Surrogate-model predictions

Compound	System	Theory	Complex binding energy for total charge 0 [eV]
rutile SnO2	Mg_Sn-Zn_Sn pair	surrogate HSE06	1.54